Output of a DFT surrogate for possibly hypothetical materials:

Crystal	Space group	Theory	ρλ along the worst axis [×10⁻¹⁶ Ω m²]
rhombohedral Mn2Cr3Te5	R-3m, no. 166	ML-DFT-r2SCAN	67